Estimates, from a fitted model

ML-estimated enthalpy of formation from the elements [eV/at.]
Pt1 Ta1: -0.65
Cu0.06Ag0.94: 0.02
Al3 Y2 (#43): -0.56
Br1 Cd1 Cl1: -1.2
InNiO3: -1.5
Er1 H3: -0.62
Cl7 Fe1 Hg1 I2 Se1: -0.63
Ba1 O4 Sm2 (#62): -3.6